amorphous Ca0.9Ba0.1O1.9 on Si by ML-r²SCAN with hybrid band edges (remark: a learned potential made the glass; this method failed a lab check) => conduction band offset (CBO, Ca$_{0.9}$Ba$_{0.1}$O$_{1.9}$ minus Si) 1.4 eV